Surrogate-model predictions for possibly hypothetical materials.

At the ML-DD-RSH-CAM level, v_{Mg} in orthorhombic MgSr4Si2N6 (Fddd, no. 70) (remark: further charges may be stable) shows a charge-state transition level (0/−) referenced to the VBM of 1.22 eV.
At the ML-r2SCAN level, Ca3Rh2Cu (P4/mmm) shows a shear modulus μ of 27.3 GPa.
According to ML-r2SCAN, a-Zr-C-N (31 at.% C and 31 at.% N, balance Zr, 2.274 g/cm3) (remark: a learned potential made the glass) has a low-frequency dielectric constant of 19.3.
According to ML-r2SCAN, TiW3B4 (Pmm2) has an estimated bandgap energy of 0.00 eV.
At the ML-r2SCAN+rVV10 level, a-Hf-Ti-Al-O (cation ratio Hf:Ti:Al = 38:37:25) (remark: a learned potential made the glass) shows an elastic modulus (E) of 141 GPa.
According to ML-r2SCAN, orthorhombic InSr3Li (Cmcm, no. 63) has a shear modulus μ of 12.0 GPa.
At the ML-r2SCAN level, orthorhombic CuCo5Ti6 (Immm, no. 71) shows a ΔHf of -0.33 eV per atom.
At the ML-r2SCAN and PBEsol+U level, monoclinic SnAl2BeN4 (Cc, no. 9) shows an ion-clamped dielectric constant of 5.20.